ML-r2SCAN+rVV10 gives SiGe(110) (F-43m) on top of Rb₂PtS₂(001) (Immm), fit 3 (remark: this method failed a lab check) a work of separation of 0.4 J/m².